Calculated results with some random noise added

β-Ga2O3, Zn substituting for Ga beside a Mg atom occupying a Ga site by approximate HSE06 -> complex binding energy for total charge 0 0.2 eV